crystal	space group	case	theory	remark	result
trigonal BaYAgF6	P-31c	-	ML-DFT-HSE06	-	electronic permittivity 2.11
Rb2AgBiCl6	Fm-3m	-	ML-r²SCAN+rVV10	-	hole mass 0.50 m_e
amorphous silicon titanium oxide (Ti/(Si+Ti) = 0.35)	-	-	ML-DFT-r2SCAN	a learned potential made the glass	static dielectric constant 6.78
tetragonal Al4C2SeS	I-4	Er on the Al site	ML-r²SCAN with HSE06 band edges	further charges may be stable; 4f levels left out	transition level above valence band (0/-1) 2.66 eV
tetragonal Pd3Pt2Ag	P4/mmm	-	ML-DFT-r2SCAN	-	shear modulus 56 GPa
amorphous SiO2/HfO2 with an oxide layer of 50% Tb and 50% Tc	-	-	ML-DFT-r2SCAN	a learned potential made the glass; this method failed a lab check; the HfO2 is largely crystalline	threshold shift -0.302 V
InGaSb (In fraction 0.1875)–In0.875Ga0.125As0.875Sb0.125 heterointerface, pseudomorphic on InAs(001)	-	-	ML-HSE06 + SOC	this method failed a lab check	electron barrier from the first layer into the second -0.81 eV
orthorhombic NH4In4F5	Pnma	-	ML-DFT-r2SCAN	-	electronic permittivity by r2SCAN 4.62
Dy3Mg2Cd2H9O13	P63/m	-	ML-r²SCAN+U+rVV10	4f levels left out	predicted band gap 3.46 eV
triclinic Bi4PbSe3S8	P1	Sn on the Bi site	ML-r²SCAN with HSE06 band edges	further charges may be stable	transition level above valence band (+1/0) 0.47 eV
largely disordered Hf3La on amorphous Al2O3 with 2 O/nm² between them	-	-	ML-DFT-r2SCAN	a learned potential made the glass	unrelaxed work of separation 3.79 J/m²
monoclinic La4RhSn	P2_1/m	-	ML-r²SCAN+D4	-	bulk modulus 44.2 GPa
orthorhombic Pt2Cr4Si5	Ibam	-	ML-DFT-HSE06	-	predicted band gap 0.00 eV
monoclinic SrCa2ScTe4	P2/m	-	ML-r²SCAN+rVV10	-	shear modulus 28.6 GPa
HfTe2/1L-MoSSe (Se side down)	-	-	ML-r²SCAN+rVV10	-	unrelaxed work of separation 0.26 J/m²
orthorhombic Hf3Zr9N10O2	C222	-	ML-r²SCAN, quasi-harmonic to first order	-	mean linear thermal expansion at 300 K by r2SCAN 6.5 10⁻⁶/K